Surrogate-model predictions

| compound | functional | remark | result |
|---|---|---|---|
| cubic ZrRh3(110)/hexagonal Ti(0001) stack | ML-r²SCAN+rVV10 | - | work of separation (WoS) 5.75 J m-2 |
| cubic VN(100)/cubic Mg2Si(110) stack | ML-r²SCAN+rVV10 | this method failed a lab check: work of separation | work of separation (WoS) 1.14 J m-2 |
| F-43m GaN(110) on Fm-3m BaSe(100) | ML-r²SCAN+rVV10 | - | work of separation (WoS) 1.26 J m-2 |
| tetragonal Zr3Te(110)/orthorhombic Sr2Ta2O7(010) stack | ML-r²SCAN+rVV10 | this method failed a lab check: work of separation | work of separation (WoS) 1.55 J m-2 |
| orthorhombic NiGe(001)/tetragonal ZnCN2(100) stack | ML-r²SCAN+rVV10 | this method failed a lab check: work of separation | work of separation (WoS) 0.52 J m-2 |
| hexagonal Pt2Si3(10-10)/orthorhombic YCuS2(100) stack | ML-r²SCAN+rVV10 | this method failed a lab check: work of separation | work of separation (WoS) 0.87 J m-2 |
| α-Co2Si(101)/orthorhombic PtGe(101) stack | ML-r²SCAN+rVV10 | - | work of separation (WoS) 4.07 J m-2 |
| CuAu-type NbIr(100)/monoclinic As2Te3(201) stack | ML-r²SCAN+rVV10 | this method failed a lab check: work of separation | work of separation (WoS) 2.93 J m-2 |
| B1 NdS(100)/cubic LaH2(110) stack | ML-r²SCAN+rVV10 | - | work of separation (WoS) 0.9 J m-2 |
| cubic ZnS(110)/monoclinic MnPS3(001) stack | ML-r²SCAN+rVV10 | - | work of separation (WoS) 0.2 J m-2 |
| hexagonal WC(10-10)/tetragonal LaOF(101) stack | ML-r²SCAN+rVV10 | this method failed a lab check: work of separation | work of separation (WoS) 1.21 J m-2 |
| Im-3m Li(110) on P6/mmm LaZn5(11-21) | ML-r²SCAN+rVV10 | - | work of separation (WoS) 1.63 J m-2 |
| L12 NbRh3(110)/tetragonal Zr5Te4(100) stack | ML-r²SCAN+rVV10 | - | work of separation (WoS) 2.49 J m-2 |
| face-centered cubic Ac(111)/trigonal InSiTe3(0001) stack | ML-r²SCAN+rVV10 | this method failed a lab check: work of separation | work of separation (WoS) 1.6 J m-2 |
| tetragonal Mo2B(101)/orthorhombic Nb2B3(010) stack | ML-r²SCAN+rVV10 | - | work of separation (WoS) 4.66 J m-2 |
| MgCu2-type HfMo2(100)/cubic Laves phase NdMg2(100) stack | ML-r²SCAN+rVV10 | - | work of separation (WoS) 3.11 J m-2 |
| B1 TbTe(100)/face-centered cubic Rh(111) stack | ML-r²SCAN+rVV10 | - | work of separation (WoS) 2.74 J m-2 |
| P63/mcm Zr5Ge3(10-10) on Fd-3m ZnAl2O4(110) | ML-r²SCAN+rVV10 | this method failed a lab check: work of separation | work of separation (WoS) 2.53 J m-2 |
| rhombohedral NaLuS2(10-14)/orthorhombic ZrGeTe4(010) stack | ML-r²SCAN+rVV10 | - | work of separation (WoS) 0.29 J m-2 |
| orthorhombic Sr2Nb2O7(010)/cubic K2PtCl6(110) stack | ML-r²SCAN+rVV10 | - | work of separation (WoS) 0.29 J m-2 |
| ε-Cu15Si4(110)/Cu3Au-type NbIr3(110) stack | ML-r²SCAN+rVV10 | - | work of separation (WoS) 4.73 J m-2 |
| tetragonal BaZrN2(001)/cubic Li2Se(110) stack | ML-r²SCAN+rVV10 | - | work of separation (WoS) 0.69 J m-2 |
| hexagonal Co(0001)/NaCl-type InTe(111) stack | ML-r²SCAN+rVV10 | - | work of separation (WoS) 1.71 J m-2 |
| orthorhombic Fe3Al2Si4(010)/cubic PdCu3(110) stack | ML-r²SCAN+rVV10 | - | work of separation (WoS) 4.02 J m-2 |
| film of Zn(0001) on YPO4(100) (zircon structure) | ML-r²SCAN+rVV10 | this method failed a lab check: a work of adhesion's change between two substrates | interfacial cleavage energy 0.47 J m-2 |
| monoclinic MoTe2(001)/orthorhombic KAuO2(001) stack | ML-r²SCAN+rVV10 | this method failed a lab check: work of separation | work of separation (WoS) 0.26 J m-2 |
| hexagonal VB2(10-11)/hexagonal Ru(0001) stack | ML-r²SCAN+rVV10 | - | work of separation (WoS) 4.36 J m-2 |
| tetragonal Nb5Te4(100)/cubic Cs2SnCl6(110) stack | ML-r²SCAN+rVV10 | this method failed a lab check: work of separation | work of separation (WoS) 0.44 J m-2 |
| antifluorite Ir2P(100)/cubic ZnGa2O4(100) stack | ML-r²SCAN+rVV10 | this method failed a lab check: work of separation | work of separation (WoS) 2.24 J m-2 |
| tetragonal AgYTe2(100)/rhombohedral BaGeF6(01-12) stack | ML-r²SCAN+rVV10 | - | work of separation (WoS) 0.7 J m-2 |
| rhombohedral MoB2(10-14)/cubic HfRu(111) stack | ML-r²SCAN+rVV10 | - | work of separation (WoS) 4.14 J m-2 |
| Cmcm CrB(010) on Fm-3m Al(111) | ML-r²SCAN+rVV10 | - | work of separation (WoS) 4.31 J m-2 |